Estimated by a model fitted to DFT

GaSb, Ga-vacancy-assisted migration of Ga-site Ge, charge state +2
functional: ML-estimated DFT (r2SCAN)
migration barrier: 1.83 eV

HfO2 (space group Pca21), Cd migration by the interstitial mechanism, polar orthorhombic, charge +1
functional: ML-hybrid DFT (HSE06)
migration barrier: 1.58 eV

CaF₂ (space group Fm-3m, No. 225), F-vacancy-assisted migration of F-site Cl, fluorite-type, charge state -1
functional: ML-DFT (r2SCAN)
migration barrier: 2.97 eV

ZnTe, diffusion of interstitial As, charge state -1
functional: estimated DFT (r2SCAN)
migration barrier: 0.53 eV